{"formula": "orthorhombic NiHfSr2O5", "sg": "I222", "xc": "ML-r2SCAN+U", "formation energy [eV per atom]": -3.00}
{"formula": "KCaSF", "sg": "Pnma", "xc": "ML-r2SCAN", "formation energy [eV per atom]": -2.66}